{"formula": "LiMg3Sc4C2", "sg": "Ima2", "xc": "ML-r²SCAN", "plasma frequency ω_p [eV]": 2.69}
{"formula": "Pd4AlGe3", "sg": "Cm", "xc": "ML-r²SCAN", "plasma frequency ω_p [eV]": 4.75}
{"formula": "LaPtZn2Ga", "sg": "Imm2", "xc": "ML-r²SCAN", "plasma frequency ω_p [eV]": 5.13}
{"formula": "La3Ag2Ni9", "sg": "Immm", "xc": "ML-r²SCAN", "plasma frequency ω_p [eV]": 2.49}
{"formula": "Tb3TiN", "sg": "C2/m", "xc": "ML-r²SCAN", "plasma frequency ω_p [eV]": 1.66}
{"formula": "AuIn2Bi", "sg": "R-3m", "xc": "ML-r2SCAN+rVV10", "plasma frequency ω_p [eV]": 7.40}
{"formula": "In4Al3", "sg": "P63/m", "xc": "ML-r²SCAN", "plasma frequency ω_p [eV]": 8.32}
{"formula": "LaNiMgGa5", "sg": "Imm2", "xc": "ML-r²SCAN", "plasma frequency ω_p [eV]": 4.37}